These calculated values have been blurred a little, so none is exact

According to approximate HSE06, tungsten at a zirconium site in monoclinic ZrO2 has a transition level for 0/-1 relative to the VBM of 5.06 eV.
At the approximate HSE06 level, substitutional calcium on the gallium sublattice next to iron in place of one gallium atom in wurtzite GaN shows a location of ε(0/-1) above the valence band edge of 1.4 eV.
According to approximate HSE06, N substituting for O and the Ta-on-Hf substitution side by side in HfO2 (Pca21) has a thermodynamic +1/0 level above the valence band of 1.16 eV.
According to approximate HSE06, the Ca_Al-Mg_Al complex in alpha-Al2O3 (R-3c) (remark: the host may rearrange around Ca_Al–Mg_Al(+2); the host may rearrange around Ca_Al–Mg_Al(+1)) has a transition level above valence band (+2/+1) of 0.56 eV.
At the approximate HSE06 level, C on the Si site next to O at a C site in 4H-SiC (P63mc) shows a thermodynamic +2/+1 level above the valence band of 1.34 eV.
At the approximate HSE06 level, lithium on the gallium site next to a missing oxygen atom in beta-Ga2O3 (C2/m) shows a +1/0 charge-state transition energy above the VBM of 1.07 eV.
According to approximate HSE06, C occupying one N site and the Sc_Al substitutional defect side by side in wurtzite AlN (remark: C_N–Sc_Al(+4) may not be converged) has a +4/+3 ionization level above the VBM of 0.18 eV.
At the approximate HSE06 level, a V_Zn vacancy beside the Zn vacancy in InGaZnO4 (P2/m) (an ordered alloy) (remark: v_Zn–v_Zn(-4) may not be converged; v_Zn–v_Zn can rearrange into a lower defect) shows a ε(-3/-4) above the valence band maximum of 3.08 eV.
At the approximate HSE06 level, the first-neighbour pair formed by the O monovacancy and Sr occupying one La site in rhombohedral LaAlO3 shows a ε(+1/0) above the valence band maximum of 3.71 eV.
According to approximate HSE06, Si on the B site beside B in place of one N atom in bulk hexagonal BN has a ε(0/-1) referenced to the valence band edge of 3.23 eV.
According to approximate HSE06, C at a N site next to Hf replacing a Si atom in β-Si3N4 has a ε(0/-1) − E_V of 2.31 eV.
According to approximate HSE06, a vacant O site in zircon-type HfSiO4 (remark: some electrons of v_O(-3) may be the host's own) has a ε(-2/-3) referenced to the valence band edge of 6.47 eV.